Machine-learning estimates, not calculations

Within ML-estimated HSE06 hybrid DFT, a nearest-neighbor Li_Al–Cd_Al pair in θ-alumina (space group C2/m, monoclinic) is found to have a binding energy (positive if they attract) (Cd_Al(-1) + Li_Al(-2) → Cd_Al–Li_Al(-3)) of -0.99 eV.